Estimated by a model fitted to DFT

With ML-HSE06, we obtain for Hf on C's site next to Sc on Si's site in 4H-SiC a binding energy associated with Hf_C(+3) + Sc_Si(0) → Hf_C–Sc_Si(+3) of 1.97 eV.

With ML-HSE06, we obtain for Lu on the Hf site next to a V_Hf vacancy in monoclinic HfO2 (P21/c) (remark: shallow levels aren't counted) a position of the -3/-5 level above the VBM of 2.39 eV.

Calculations on the Ga-on-Si substitution immediately neighbouring a single Mg atom replacing Si in β-Si3N4 with estimated HSE06 yield a binding energy (positive if they attract) (Ga_Si(0) + Mg_Si(0) → Ga_Si–Mg_Si(0)) of 0.53 eV.

With ML-predicted HSE06, we obtain for Be on Al's site next to interstitial Li in theta-Al2O3 a binding energy of the neutral pair of 6.61 eV.

With ML-predicted HSE06, we obtain for the Hf_Ti substitutional defect directly beside the H interstitial in rutile TiO2 a binding energy, neutral complex from neutral partners of -0.08 eV.

Calculations on Te on the O site paired with a K interstitial in rutile GeO2 (P42/mnm) with estimated HSE06 yield a binding energy (positive if they attract) (Fermi level at mid-gap) of 0.24 eV.

Calculations on Sb migration by the interstitial mechanism in AlAs (F-43m) (zinc-blende, charge -1) with surrogate HSE06 yield an energy barrier for diffusion (excluding formation) of 0.99 eV.

With estimated HSE06, we obtain for the 1NN complex of Li at an interstitial site with Mn at an interstitial site in zinc-blende InP a binding energy, neutral complex from neutral partners of 0.17 eV.